Ac3AgTe2 (space group P4/nmm, tetragonal) was studied in ML-r2SCAN+rVV10, where its predicted band gap Eg equals 0.00 eV. Fe2CuSi3O9 (space group C2, monoclinic) was studied in ML-r2SCAN+U, where its predicted band gap Eg equals 0.52 eV. the CaCl2O4 bilayer was studied in ML-r2SCAN+rVV10 (remark: this method failed a lab check), where its separation energy per unit area equals 0.309 J/m2. Within ML-r2SCAN+rVV10 with HSE06 band edges, P63/mmc Ti(0001) on R-3m B6P(10-11), fit 3 (remark: this method failed a lab check) is found to have an electron Schottky barrier of 1.08 eV. Within ML-DFT (r2SCAN), K4In3AlP4 (space group Pm) is found to have an ion-clamped dielectric constant (r²SCAN) of 7.30. amorphous Sc80Fe20 oxide was studied in ML-DFT (r2SCAN) (remark: a learned potential made the glass), where its total dielectric constant (electronic + ionic) equals 19.8. Within ML-r2SCAN+rVV10, a dilute Pt solute in Bi (space group R-3m, rhombohedral) is found to have a ΔH_sol (elemental solute reference) of 0.73 eV. Within ML-r2SCAN+rVV10 with HSE06 band edges, Pnma MoO3(100) on Fd-3m Si(100) is found to have a valence band offset Ev(MoO3) − Ev(Si) of -2.39 eV. Within ML-r2SCAN+rVV10, a film of silver(111) on Cu2CdSiTe4(001) (remark: this method failed a lab check) is found to have a work of separation per unit area of 0.95 J/m2. Within ML-DFT (r2SCAN), Sc6Al3In3Au2S2 (space group P-4m2, tetragonal) is found to have a room-temperature resistivity of 40.0 micro-ohm cm. TiO2-terminated strontium titanate (001) with a titanium aluminide (101) overlayer was studied in ML-r2SCAN+rVV10 with HSE06 band edges, where its electron Schottky barrier equals 0.00 eV. Sr2Sn(100) grown on tungsten trioxide (001) was studied in ML-r2SCAN+rVV10 with HSE06 band edges, where its valence band offset Ev(Sr2Sn) − Ev(WO3) equals 2.32 eV. Within ML-DFT (r2SCAN), the (001) face of AlTaO3 (space group P21, monoclinic) is found to have an E_vac − E_VBM of 5.13 eV. amorphous Sn47Mg35Sb10Ga8 oxide was studied in ML-r2SCAN+rVV10 (remark: a learned potential made the glass), where its formation energy per atom equals -2.09 eV atom⁻¹. amorphous SiO2–ZrO2–P2O5 (57.1 mol% SiO2, 33 mol% ZrO2, 9.9 mol% P2O5) was studied in ML-DFT (r2SCAN) (remark: a learned potential made the glass), where its total dielectric constant (electronic + ionic) equals 6.89. Within ML-DFT (r2SCAN), Pb5Hf4TiO15 (space group P1) is found to have an average electron effective mass of 3.0 m_0. an In0.4375Al0.375Ga0.1875P/AlAs0.4375P0.1875Sb0.375 heterostructure (substrate: GaAs(001)) was studied in ML-HSE06 + spin-orbit coupling (remark: this method failed a lab check), where its conduction band offset Ec(AlAs0.4375P0.1875Sb0.375) − Ec(In0.4375Al0.375Ga0.1875P) equals -0.11 eV. Sr3Zn4Ag10Pt3 (space group C2/m, monoclinic) was studied in ML-DFT (r2SCAN), where its bulk elastic modulus equals 80 GPa. Zn15BO16 (space group Cm, monoclinic) was studied in ML-DFT (r2SCAN), where its direction-averaged coefficient of linear thermal expansion (CLTE) at 300 K equals 5.6 ppm/K. a film of barium peroxide (001) on boron phosphide (110) was studied in ML-r2SCAN+rVV10 (remark: this method failed a lab check), where its work of separation per unit area equals 0.47 J/m2. Within ML-hybrid DFT (HSE06), V on Ti's site in Al4TiO8 (space group C2/m) (remark: further charges may be stable) is found to have an acceptor ionization energy (−/0) of 2.93 eV. The (111) surface of Sc2P3Te (space group P4/nmm) was studied in ML-r2SCAN+rVV10, where its E_surf equals 0.67 J/m2. Within ML-r2SCAN+U and HSE06, MgNi3O8 (space group C2/c, monoclinic) is found to have a static k value of 10.1. Within ML-r2SCAN+rVV10, Be(OK)2 (space group P-3m1, trigonal) (remark: without LO-TO splitting) is found to have a maximum zone-center phonon frequency (no LO-TO splitting) of 1155 1/cm. Ba6B7Ru3O7 (space group P1, triclinic) was studied in ML-DFT (r2SCAN), where its heat of formation equals -1.90 eV atom⁻¹. Within ML-r2SCANh, Ra3ZnO4 (space group Pnma, orthorhombic) is found to have an optical permittivity ε_opt of 3.96. Within ML-DFT (r2SCAN), Y2MnGe3 (space group Fmmm, orthorhombic) is found to have a plasma energy ħω_p of 2.47 eV. Zr2SnC (space group P63/mmc) was studied in ML-PBEsol + spin-orbit coupling, where its room-temperature resistivity equals 16.2 micro-ohm cm. CsSm2Ag3Te5 (space group P21/m, monoclinic) was studied in ML-DFT (r2SCAN), where its ion-clamped dielectric constant (r²SCAN) equals 8.4. Within ML-DFT (r2SCAN), LiPd2Cu (space group I41/amd, tetragonal) is found to have a bulk elastic modulus of 124 GPa. Within ML-HSE06 + spin-orbit coupling, AlP0.625Sb0.375/Al0.4375Ga0.5625As0.8125P0.1875 on GaAs(110) (remark: this method failed a lab check) is found to have a valence band offset Ev(AlP0.625Sb0.375) − Ev(Al0.4375Ga0.5625As0.8125P0.1875) of 0.24 eV. Within ML-r2SCAN+rVV10, the (10-10) face of La3TiGe5 (space group P63/mcm, hexagonal) is found to have a work function φ of 2.95 eV.